Estimates, from a fitted model

# ML-estimated electrical resistivity [μΩ cm]; ML-estimated enthalpy of formation ΔH_f [eV/atom]; ML-estimated Young's modulus E [gigapascals]; ML-estimated average volume per atom [Å³]
Ba₂Tb₃Si₇ 92 -0.69 104 23.4
DyNi2B2S 57 -0.82 202 12.29
Ce2.75Ho0.25InO0.87 75 -1.40 90 25.6
As₀.₉₇Sb₀.₀₃ 65 0.01 71 22.4
Ir₁₁Pd₄In₉ 38.8 -0.28 182 17.09
LaP0.2Pd1.8Ge2 83 -0.88 109 19.13
TiPbO₂ 62 -2.30 97 15.15
Co₃Si₄ 47.3 -0.39 229 12.20